# Neural-network predictions for possibly hypothetical materials

1. cubic Ag3PO4(110)/orthorhombic BaTiO3(010) interface: ML-r²SCAN+rVV10 with HSE06 band edges valence band discontinuity ΔE_v (positive if higher in Ag3PO4) 0.4 eV
2. amorphous As0.34Se0.28Si0.24Sb0.14: ML-r²SCAN+D3 (remark: a learned potential made the glass) E_form -0.1 eV/atom
3. rhombohedral Ga2Sn3As6 (R-3m), arsenic vacancy migration, path: the easiest: ML-r²SCAN+rVV10 on a learned potential's paths diffusion energy barrier 0.9 eV
4. Mo3Be on amorphous Al2O3: ML-r2SCAN (remark: a learned potential made the glass; this method failed a lab check) effective work function of the metal on the dielectric 4.0 eV
5. Pd(111)–ML MoS2 interface: ML-r²SCAN+rVV10 unrelaxed work of separation W_sep 1.5 J/m2
6. Ca2Ni6BP (R-3m): ML-r2SCAN elastic shear modulus 52 GPa
7. Al0.125Ga0.875As/In0.25Ga0.75P on GaP(001): ML-HSE06 + spin-orbit coupling (remark: this method failed a lab check) valence band discontinuity ΔE_v (positive if higher in Al0.125Ga0.875As) 0.5 eV
8. Zn3Ta on amorphous Al2O3, with 2 interfacial O atoms per nm²: ML-r2SCAN (remark: a learned potential made the glass) unrelaxed work of separation 1.7 J/m2